Please note that all values here are machine-learned estimates of the indicated method's results, not actual calculations or measurements. Some random noise has been added.

Next is Rh(111)/O-ended delafossite-type PtCoO2(0001) with N impurities at 1.0e15 cm⁻² between film and substrate (remark: not checked against measurements), where estimated r2SCAN puts the interfacial work of separation at 0.3 J/m².
Note on the Fe(110)-on-rock salt-type HfC(001) interface carrying 8.0e14 B atoms per square centimetre (remark: not checked against measurements): relaxed separation work (lower of the values for leaving the impurity on the film or on the substrate) with estimated r2SCAN is about 3.2 J/m2.
Evaluating the capture energy (drop in energy on adding one neutral interstitial to the neutral cluster) for the complex formed when one Ti atom in an interstitial position joins the vacancy-dopant cluster B3V in Si (Fd-3m) with estimated HSE06 gives 4.09 eV.
The estimated HSE06 prediction for the trapping energy (energy released when the neutral cluster binds one more neutral interstitial) of the complex formed when the B interstitial joins a complex of one vacancy and four Sb on adjoining lattice sites in germanium is 3.0 eV.
For reference, the estimated r2SCAN+rVV10 relaxed interfacial work of separation for Sn(100)/4H-type SiC(11-20) with S at 11.2 atoms per nm² between film and substrate (remark: this method failed its lab check) is 0.91 J/m².
Note that the estimated HSE06 pairwise binding energy for monolayer MoSe2 with the Si_Se substitutional defect sitting right next to an adsorbed Sc atom (remark: all defects neutral) is 2.74 eV.
In the case of the O_Si substitutional defect with substitutional Au as its nearest neighbour in Si (Fd-3m), the neutral-state binding energy from estimated HSE06 is about 1.34 eV.
We report the estimated HSE06 pair binding energy for substitutional Be on the Hf site immediately neighbouring an extra Al atom between lattice sites in HfSiO4 (I41/amd) (remark: all defects neutral) as 9.8 eV.
